Values estimated by a neural network for possibly hypothetical materials

| crystal | theory | remark | ε(0) |
|---|---|---|---|
| amorphous Zn91Ge9 oxide | ML-DFT-r2SCAN | a learned potential made the glass | 11.9 |
| amorphous Ge18As15Te43S24 | ML-DFT-r2SCAN | a learned potential made the glass | 16.4 |